Output of a DFT surrogate for real and hypothetical materials (not calculations)

When GaTe monolayer in contact with In(101) is calculated with ML-r2SCAN+rVV10, the rigid work of separation is 0.3 J m-2.
When orthorhombic MgAl₃SnN₅(011) in C222₁ is calculated with an ML model of the study of adsorption in HSE06 (starting from r2SCAN's structures), the HSE06 ΔE_ads(H) is -1.3 eV.
We ran ML-r2SCAN+rVV10 on Pnma SrZnO₂(001) with a P4/nmm BaHCl(001) overlayer (remark: this method failed a lab check) and found that its ideal work of separation is 0.8 J m-2.
When V(110) in contact with AlN(10−10) is calculated with ML-r2SCAN+rVV10 (remark: this method failed a lab check), the ideal work of separation is 3.3 J m-2.
We ran ML-DFT (r2SCAN) on tetragonal ordered Ti₄Al₀.₅In₀.₅B₃(116) in I4/mmm and found that its electron work function is 4.1 eV.
We ran ML-r2SCAN+D3 on non-crystalline Ge–Sb–S (30 at.% Ge, 17 at.% Sb and 53 at.% S) (remark: a learned potential made the glass) and found that its formation energy per atom is -0.2 eV per atom.
When monoclinic Sr₃Ga₂O₆ in P2₁/c is calculated with ML-hybrid DFT (HSE06), the electronic dielectric constant is 3.1.
We ran ML-r2SCAN+U on FeHfO3 in R-3 and found that its bulk modulus K is 171 GPa.
When hafnium incorporated on the scandium sublattice in orthorhombic Sc₂S₃ in Fddd is calculated with ML-hybrid DFT (HSE06) (remark: further charges may be stable), the charge-state transition level (0/+1) referenced to the VBM is 2.0 eV.
We ran ML-DD-RSH-CAM on a nitrogen vacancy defect in orthorhombic Sr₃TiN₃H in Cmcm (remark: further charges may be stable) and found that its charge-state transition level (-1/0) referenced to the VBM is 3.1 eV.
We ran ML-r2SCAN+rVV10 on non-crystalline Ge–Te–Se (17 at.% Ge, 28 at.% Te and 55 at.% Se) (remark: a learned potential made the glass) and found that its formation energy per atom is -0.1 eV per atom.
We ran ML-r2SCAN with HSE06 band edges on the ZnTe(110)/TiCr₂ interface (remark: this method failed a lab check) and found that its n-type Schottky barrier height is 0.8 eV.
We ran ML-r2SCAN+rVV10 on Ba3CaSb6Pb2 in P-1 (remark: without LO-TO splitting) and found that its highest-frequency Γ mode without LO–TO splitting is 175 1/cm.
We ran ML-r2SCAN+U+rVV10 on Rb2Al3O8 in P4bm and found that its bulk modulus K is 49 GPa.
We ran ML-DFT (r2SCAN) on the Ga₂AsP(001)/HfNi₂Si₂ interface and found that its energy per unit interface area is 1.0 J m-2.
When MoSSe monolayer (Se side down) in contact with TaC(100) is calculated with ML-r2SCAN+rVV10 with HSE06 band edges (remark: this method failed a lab check), the n-type Schottky barrier height is 0.4 eV.
When monoclinic NiSn(SO₄)₂ in C2/m is calculated with ML-r2SCAN+rVV10, the G is 35 GPa.
We ran ML-DFT (r2SCAN) on the (Al_Sc + Sc_Al) defect complex in monoclinic Sc₄AlO in C2/c (charge: 0) and found that its energy cost of swapping two nearby atoms is 1.7 eV.
We ran ML-r2SCAN+U on orthorhombic BaNiPdO₄(101) in Imma (from the bulk band edges) and found that its IP is 2.3 eV.
When CuMoO4 in Cmcm is calculated with ML-r2SCAN+U, the electron band mass is 10 m0.
When orthorhombic Y₆PdZn₅ in Cmmm is calculated with ML-DFT (r2SCAN), the ωp is 3.4 eV.
When CuMg2AlSe4 in Pmn21 is calculated with ML-DFT (r2SCAN), the G is 21 GPa.
When a dilute Al impurity in hexagonal Ir in P6₃/mmc is calculated with ML-DFT (r2SCAN), the solution energy relative to the elemental solute is -1.7 eV.
When Ba2Y2Bi2Se in I4/mmm is calculated with ML-r2SCAN+rVV10, the G is 20 GPa.